Estimated by a model fitted to DFT

## B2 YAg(110) on post-perovskite CaPtO3(110)
ML-r²SCAN+rVV10 results
remark: this method failed a lab check: work of separation
work of separation: 5.1 J/m²

## P4/nmm WO3(001) on Cmc21 Ge2ON2(110)
ML-r²SCAN+rVV10 results
work of separation: 0.8 J/m²

## tetragonal CoSn2(100) on Mn5Si3-type Y5Si3(10-10)
ML-r²SCAN+rVV10 results
work of separation: 2.5 J/m²

## Pm-3m TiRe(111) on R-3m KErS2(10-14)
ML-r²SCAN+rVV10 results
remark: this method failed a lab check: work of separation
work of separation: 1.5 J/m²

## cubic BaF2(110) on trigonal GeO2(10-11)
ML-r²SCAN+rVV10 results
work of separation: 0.8 J/m²

## trigonal Ti2O(0001) on cubic Si(111)
ML-r²SCAN+rVV10 results
remark: this method failed a lab check: work of separation
work of separation: 3.8 J/m²

## Cmce BaB2Se6(001) on I-42d ZnSnP2(110)
ML-r²SCAN+rVV10 results
work of separation: 0.3 J/m²

## perovskite Ti3AlN(110) on tetragonal AgLaOS(102)
ML-r²SCAN+rVV10 results
remark: this method failed a lab check: work of separation
work of separation: 3 J/m²

## P4/mcc TaTe4(100) on P-3m1 La2O3(0001)
ML-r²SCAN+rVV10 results
remark: this method failed a lab check: work of separation
work of separation: 0.5 J/m²

## orthorhombic SrN6(113) on orthorhombic InGaN2(100) [wurtzite (11-20)]
ML-r²SCAN+rVV10 results
work of separation: 0.7 J/m²

## Sr-ended SrHfO3(101)/Ca(111) interface
ML-r²SCAN+rVV10 results
remark: this method failed a lab check: a work of adhesion's change between two substrates
work of separation: 1 J/m²

## antifluorite Na2Te(111) on cubic Li2S(111)
ML-r²SCAN+rVV10 results
work of separation: 0.3 J/m²

## cubic V3Sn(100) on orthorhombic P2O5(100)
ML-r²SCAN+rVV10 results
remark: this method failed a lab check: work of separation
work of separation: 0.8 J/m²

## hexagonal Cr2AlC(0001) on SiO2(101) (I-42d)
ML-r²SCAN+rVV10 results
remark: this method failed a lab check: work of separation
work of separation: 2.7 J/m²

## hexagonal BaNiO3(10-10) on α-Cr2O3(01-12)
ML-r²SCAN+rVV10 results
work of separation: 1 J/m²

## hexagonal MgB2(10-11) on hexagonal Dy(0001)
ML-r²SCAN+rVV10 results
work of separation: 2.8 J/m²